At the ML-r²SCAN+U level, TbSmTmTlO6 [Pnma] shows an effective mass of holes of 2.00 m_0.

At the ML-r²SCAN with HSE06 band edges level, the c-BN(001)–Hf5Ge3 interface (remark: this method failed a lab check) shows a Schottky barrier to the conduction band of 3.14 eV.

At the ML-r²SCAN with HSE06 band edges level, an oxygen vacancy (VO) in Rb2Zn(H2P2O7)2·2H2O [P-1] (growth conditions most conducive to defect formation) (remark: further charges may be stable) shows a formation energy for EF in the middle of the band gap of 1.76 eV.

According to ML-r²SCAN, the (11-20) Zr3IrCo8 surface [R3m] has a surface formation energy of 2.46 J m-2.

At the ML-HSE06 level, In3Bi2Sb5O15 [Pca21] shows a predicted electronic band gap of 2.88 eV.

At the ML-r²SCAN level, a dilute Ca impurity in elemental iron [P6/mmm] shows a heat of solution with respect to the pure elemental solute of 2.87 eV.

According to ML-r²SCAN, the scandium–titanium anti-site defect pair in Sc2TiO2 [I4/mmm] (charge: 0) has a site-exchange energy for two neighboring atoms of 1.58 eV.

According to ML-r²SCAN, the (101) In3S4 surface [P42/mnm] has a work function φ of 4.64 eV.

According to ML-r²SCAN, the (10-10) ScCuZn surface [P-62m] has a surface formation energy of 1.62 J m-2.

According to ML-HSE06, CuPbLa2B2O8 [P21] has a predicted electronic band gap of 3.41 eV.

According to ML-HSE06, ordered K1.5Na1.5LiSc3Bi3As10 [P-1] has a predicted electronic band gap of 0.80 eV.

At the ML-r²SCAN+rVV10 level, amorphous Se0.67Ga0.2Ag0.13 (remark: a learned potential made the glass) shows a density of 5.20 g/cc.

At the ML-r²SCAN level, langbeinite-type K2Ca2(SO4)3 [P213] shows a high-frequency dielectric constant of 2.29.

According to ML-r²SCAN, NbNiSb [Pnma] has an incompressibility of 165 GPa.

According to ML-r²SCAN+rVV10 with HSE06 band edges, C on Sb's site in CaZn2Sb2 [P-3m1] (remark: further charges may be stable) has a (0/−) thermodynamic transition level above the valence band edge of 0.00 eV.

At the ML-r²SCAN+rVV10 level, Hf0.63C0.37 glass (2.174 g/cc) (remark: a learned potential made the glass) shows a ΔEf of -0.47 eV/atom.

According to ML-r²SCAN+D3, amorphous Ge0.45Si0.22Te0.22Se0.11 (remark: a learned potential made the glass) has a formation energy E_f of 0.01 eV/atom.

At the ML-HSE06 level, Ba7Fe8CrAs16O44 [Pm] shows a predicted electronic band gap of 2.47 eV.

At the ML-PBEsol + spin-orbit coupling level, WMo3N6 [P63/mcm] shows an electron-phonon resistivity at 300 K of 45.6 uOhm cm.

According to ML-r²SCAN+rVV10 with HSE06 band edges, I4/m Zr5Te4(110) on F-43m AlSb(111)B (remark: this method failed a lab check) has a Schottky barrier to the conduction band of 1.03 eV.

According to ML-r²SCAN+rVV10, single-layer WSSe (Se side down) in contact with Sn(100) has an unrelaxed work of adhesion of 0.39 J m-2.

According to ML-HSE06, the (1-40) Ba2Fe4Sn3P3O19 surface [P-1] (from the bulk band edges) has an ionization potential (IP) of 5.28 eV.

At the ML-r²SCAN+rVV10 level, amorphous Zn0.58Sn0.18In0.18Hf0.06O1.33 (remark: a learned potential made the glass) shows a Young's modulus (Y) of 109 GPa.

According to ML-r²SCAN+U, a neutral oxygen vacancy (VO) in Ba6Au3O [Cmc21] (in the oxygen-rich limit) has an energy of formation of 5.27 eV.

At the ML-HSE06 level, a nitrogen-for-selenium substitution (N_Se) in Tl2CuVSe4 [P-1] (remark: further charges may be stable) shows a (0/−) thermodynamic transition level above the valence band edge of 0.27 eV.

According to ML-r²SCAN, a dilute Bi impurity in zirconium [P6/mmm] has a heat of solution with respect to the pure elemental solute of -0.93 eV.

At the ML-r²SCAN+rVV10 level, K2Rb2Li2GaBAs4 [P-1] (300 K) shows a phonon thermal conductivity of the isotopically pure crystal of 0.79 W/(m K).

At the ML-r²SCAN with HSE06 band edges level, the Si(001)–NbAu2 interface, with Ga segregation (remark: this method failed a lab check) shows a Schottky barrier to the conduction band of 0.58 eV.

According to ML-r²SCAN, Na2CaGeO4 [Pc] has a high-frequency dielectric constant of 2.66.

At the ML-r²SCAN level, amorphous Si0.51Sn0.39Al0.1O1.95 (remark: a learned potential made the glass) shows a zero-frequency dielectric constant of 7.45.

According to ML-r²SCAN+rVV10, TiN(100) [Fm-3m] grown on Pr(0001) [P63/mmc] (remark: this method failed a lab check) has a work of separation (WoS) of 1.92 J m-2.

According to ML-r²SCAN, the (001) CaAlBO4 surface [Pnma] (from the bulk band edges) has an ionization potential (IP) of 6.56 eV.